Approximate values: calculated results with some random noise added.

Entry for the a-HfO$_2$/largely disordered Mo$_3$Sr interface, with 4.5 interfacial O atoms per nm² (remark: a learned potential made the glass; doubtful): approximate r2SCAN with HSE06 band edges hole barrier = about 4.40 eV.
The approximate r2SCAN+rVV10 number for the work of separation of RbLuSe$_2$(0001) [R$\bar{3}$m] covered by LaSe(100) [Fm$\bar{3}$m] (remark: this method failed a lab check: work of separation) is 0.1 J/m².
We report the approximate LDA (Quantum ESPRESSO, on a learned potential's structure) segregation energy per defect for a (10-13) grain boundary in Ru with C in hole 1 as about -1.1 eV.
At the approximate r2SCAN level, the lowest energy found relative to the nearest pair (charge +2, 3.83 Å apart) for the Mo–N complex ($\mathrm{Mo_{In}}$–$\mathrm{N_{O}}$) in bixbyite In$_2$O$_3$ is 1.18 eV.
Note on Ag on Zn's site next to a vacancy of Zn in wurtzite ZnO (P63mc): binding energy (positive if they attract) (Ag_Zn(0) + v_Zn(-1) → Ag_Zn–v_Zn(-1)) with approximate PBE0 is about 0.1 eV.
Approximate HSE06 + SOC puts the electron barrier from the first layer into the second for Hg0.4375Zn0.5625S0.5Se0.5/Zn0.8125Cd0.1875Se on Zn0.8125Cd0.1875Se(001) at 0.38 eV.
Approximate HSE06 migration barrier (along [0 0 1]) for diffusion of interstitial W in monoclinic HfZrO$_4$ (Pc, ordered ferroelectric, net charge +6) (remark: r2SCAN's barrier changed by -1.08 eV from the smaller supercell to the larger, so it may not be converged in the cell's size; In r2SCAN a form with the displaced host atom further from the guest, or the host further rearranged, lies up to 0.8 eV below the lowest compact form; The r2SCAN search in 96 sites also met a path whose top is at only about 2.0 eV): 3.27 eV.
Checked the approximate r2SCAN migration barrier (along [0 1 0]) for vacancy-assisted diffusion of substitutional Co on Ni sites in orthorhombic NiSi (Pnma, orthorhombic) and got 2.71 eV.
The approximate r2SCAN+rVV10 prediction for the unrelaxed work of separation of BiOBr monolayer in contact with NbN(100) is 0.8 J/m².
For reference, the approximate r2SCAN+rVV10 with HSE06 band edges conduction offset (film less substrate) for Ga$_2$O$_3$(100) [C2/m] with a Li$_3$NbO$_4$(100) [I$\bar{4}$3m] overlayer is about 1.13 eV.
When P for Si in plane 1 (site 1, with 3 Ti, 2 Ge and 1 Si as neighbours) at a contact of amorphous Ti0.62(Si,Ge)0.38 on Si0.5Ge0.5, sample 3 is treated with approximate r2SCAN (VASP, unrelaxed), the shift of the electron barrier is about -0.30 eV.
Method: approximate r2SCAN+rVV10 with HSE06 band edges; property: conduction offset (film less substrate); structure: P21/c XeF4(10-2) on I41/amd TiO2(112); value: 0.4 eV.
Within approximate r2SCAN, the free energy of segregation to grain boundaries for Zn solute in hcp Co at 400 K comes to about -0.08 eV.
For the metastable transition level below conduction band (+2/+1) for the Al–N complex ($\mathrm{Al_{Ga}}$–$\mathrm{N_{O}}$) in monoclinic Ga$_2$O$_3$, the approximate HSE06 value is about 3.88 eV.
